# A fitted model's guesses for possibly hypothetical materials (not simulated directly)

[ML-r2SCAN] Sc4HfSb5 in Immm, neutral Sc vacancy, Sc-rich: defect formation energy = 3.08 eV